Rough figures, taken from calculations and perturbed at random

Compound & Symmetry & System & Theory & Remark & Kinetic barrier to long-range diffusion (in all three dimensions) [eV] \\
\hline
Al2O3 & R-3c & interstitial La diffusion, corundum, charge +3 & approximate HSE06 & r2SCAN's barrier changed by -0.49 eV from the smaller supercell to the larger, so it may not be converged in the cell's size; In r2SCAN a form with the displaced host atom further from the guest, or the host further rearranged, lies up to 0.6 eV below the lowest compact form & 4.53 \\